LiSiB [I4mm] by ML-r2SCAN => bulk modulus 108 GPa
YV2Ru3 [P4/mmm] by ML-r2SCAN => shear modulus 79 GPa